Estimates for ideal, clean interfaces

- I4/mmm Y₂BiO₂ (103)/Fm3̄m Co (100) interface: ML-estimated r2SCAN+rVV10 work of interfacial separation 1.9 J m-2
- CuZn(110) on YSi(010) (CrB structure): ML-estimated r2SCAN+rVV10 (remark: this method has passed no lab check, and failed one on pairs that react) work of separation (WoS) 2.2 J m-2
- Fm3̄m Pb (110)/P6₂22 CrSi₂ (101̄0) interface: ML-estimated r2SCAN+rVV10 (remark: this method failed a lab check: work of separation) work of interfacial separation 1.8 J m-2
- I4/mmm SnF₄ (001)/F4̄3m AlP (110) interface: ML-estimated r2SCAN+rVV10 work of interfacial separation 1.4 J m-2
- P6₃/mmc PdTe (101̄1)/P6/mmm TiB₂ (101̄1) interface: ML-estimated r2SCAN+rVV10 work of interfacial separation 2.1 J m-2
- Im3̄m W (110)/R3̄m Sr₂NI (101̄4) interface: ML-estimated r2SCAN+rVV10 (remark: this method failed a lab check: work of separation) work of interfacial separation 1.2 J m-2
- Pm3̄m MgAg (110)/P2/c ScTaO₄ (010) interface: ML-estimated r2SCAN+rVV10 (remark: this method failed a lab check: work of separation) work of interfacial separation 1 J m-2
- Fm3̄m Rh (110)/P6₃/mcm Hf₅Al₃N (101̄0) interface: ML-estimated r2SCAN+rVV10 work of interfacial separation 5.4 J m-2